compound  space group  case  theory  remark  result
Li2Y  P-62m  -  ML-r²SCAN  -  formation energy per atom 0.0 eV per atom
A15 Ta  -  dilute limit of Cu doping  ML-r²SCAN  -  E_sol relative to the pure solute element 0.4 eV
ruthenium dioxide contact on SiGe(110)  -  -  ML-r²SCAN  -  interfacial energy γ -4.5 J m-2
TlGa26As27  F-43m  -  ML-r²SCAN  without LO-TO splitting  highest phonon wavenumber at q = 0 (without LO–TO splitting) 267 cm^-1
Cu2CdSiSe4  Pmn21  Al on Si's site  ML-r2SCAN with HSE06 band edges  further charges may be stable  trap level E_t − E_v (0/-) 0.1 eV
InPaO4  R3  -  ML-r2SCAN+rVV10  -  shear modulus G 63 GPa
Pd5Tl3  Pmma  Pd and Tl on each other's sites, charge: 0  ML-r²SCAN  -  defect formation energy E_form of a closely spaced antisite pair 1.3 eV
(10-14)-oriented SrBO3 surface  R-3  -  ML-r²SCAN  -  surface energy 0.5 J m-2
(110)-oriented Bi4Ti3O12 surface  I-43d  from the bulk band edges  ML-r2SCAN+U  -  E_vac − E_VBM 6.7 eV
CuZn(110)–β-silicon nitride-type silicon nitride (10−10) interface  -  -  ML-r2SCAN+rVV10  this method failed a lab check  interfacial work of separation 1.9 J m-2
amorphous Si78Ta16Al6 oxynitride with 24% N  -  -  ML-r²SCAN  a learned potential made the glass  formation energy per atom -2.4 eV per atom
Ac2MgTiS6  C2/m  -  ML-HSE06  -  optical dielectric constant 7.4
CrO3  P31c  -  ML-HSE06  -  static k value 7
Bi  R-3m  dilute limit of Sb doping  ML-r2SCAN+rVV10  -  E_sol relative to the pure solute element 0.1 eV
C15H11BrS2  P-1  -  ML-r2SCAN+rVV10  -  effective hole mass 6 m_0
indium antimonide–a-Sc0.8Al0.2O1.5 interface  -  -  ML-r2SCAN with hybrid band edges  a learned potential made the glass; this method failed a lab check  conduction band offset (barrier for electrons) 3.3 eV